Surrogate-model predictions

alpha-quartz GeO2 (P3121), vacancy of Ge next to interstitial Fe
functional: surrogate HSE06
remark: shallow levels aren't counted
trap level Et − Ev (2-/-): 3.98 eV

beta-N4Si3, K_Si-Zr_Si
functional: surrogate HSE06
remark: shallow levels aren't counted
acceptor ionization energy (-/0): 1.17 eV

ordered Hf0.5Zr0.5O2 (Pc), Sb_Hf-Hf_i, long-range-ordered alloy
functional: estimated HSE06
remark: shallow levels aren't counted
trap level Et − Ev (3+/5+): 3.05 eV

sinoite (N2OSi2), Cd_Si-Ga_Si
functional: estimated HSE06
remark: shallow levels aren't counted
trap level Et − Ev (2-/-): 1.97 eV

hexagonal La2O3 (P-3m1), Cl_O-N_i
functional: ML-estimated HSE06
remark: shallow levels aren't counted
trap level Et − Ev (2+/3+): 1.78 eV

monoclinic HfO2 (P21/c), Al on Hf's site next to P on Hf's site
functional: ML-HSE06
remark: shallow levels aren't counted
trap level Et − Ev (0/+): 0.77 eV

bixbyite In2O3 (Ia-3), As on O's site next to a vacancy of O
functional: surrogate HSE06
remark: shallow levels aren't counted
trap level Et − Ev (5+/7+): 0.61 eV

monoclinic Ga2O3, Cd_Ga-Ga_i
functional: surrogate HSE06
remark: shallow levels aren't counted
trap level Et − Ev (0/2+): 4.1 eV

zircon-type HfO4Si, C_O-Sr_Si
functional: estimated HSE06
remark: shallow levels aren't counted
trap level Et − Ev (4-/2-): 5.16 eV

wurtzite AlN (P63mc), Re on Al's site next to Zr on Al's site
functional: ML-predicted HSE06
remark: shallow levels aren't counted
trap level Et − Ev (0/+): 3.83 eV

3C-CSi, O_C-Li_i
functional: estimated HSE06
remark: shallow levels aren't counted
trap level Et − Ev (2+/3+): 1.05 eV

rhombohedral perovskite AlLaO3, Ga_Al-Ge_Al
functional: ML-estimated HSE06
remark: shallow levels aren't counted
trap level Et − Ev (+/2+): 0.02 eV

zinc-blende GaP (F-43m), Ta on Ga's site next to interstitial Ga
functional: estimated HSE06
remark: shallow levels aren't counted
acceptor ionization energy (-/0): 2.09 eV

zinc-blende BN, Ga_B-V_N
functional: surrogate HSE06
remark: shallow levels aren't counted
trap level Et − Ev (0/+): 3.57 eV

theta-Al2O3, Nb_Al-W_Al
functional: ML-predicted HSE06
remark: shallow levels aren't counted
trap level Et − Ev (4+/5+): 1.13 eV

monoclinic O2Zr, Fe_Zr-P_Zr
functional: ML-predicted HSE06
remark: shallow levels aren't counted
trap level Et − Ev (+/2+): 0.78 eV